crystal  space group  functional  result
CoZn₇Sr₇Ba₁₄Se₂₉  Immm, No. 71  ML-HSE06  electronic dielectric constant 5.21
rhombohedral UCaO₄  -  ML-HSE06, on the structure from r2SCAN+U  electronic dielectric constant 4.90
sodium tungsten oxide (Na₆WO₆)  R3̄, No. 148  ML-r2SCAN  electronic dielectric constant 3.07
BaAl6V2O15  C2/c  ML-r2SCAN  ion-clamped dielectric constant (r²SCAN) 3.17
potassium protactinium bismuth oxide (K₂PaBi₃O₈)  P1, No. 1  ML-HSE06  electronic dielectric constant 4.07
Cs3Sr2PaS6  C2/m  ML-r2SCAN  ion-clamped dielectric constant (r²SCAN) 4.17
Lu₄Ge₃S₁₂  Fdd2, No. 43  ML-HSEsol  electronic dielectric constant 5.41
Na₄UO₁₁C₃  P3̄c1, No. 165  ML-HSE06  electronic dielectric constant 2.47